Properties predicted by machine learning for known or invented materials:

ML-DFT (r2SCAN) predicts that the AsClO$_5$ (20$\bar{1}$) surface (C2/c) has an ionisation energy of 9.12 eV.

an ML model of the study of adsorption in HSE06 (starting from r²SCAN's structures) gives the La$_4$Mn$_2$O (001) surface (I4/mmm) a ΔE$_{ads}$(CO) at the HSE06 level of -2.11 eV.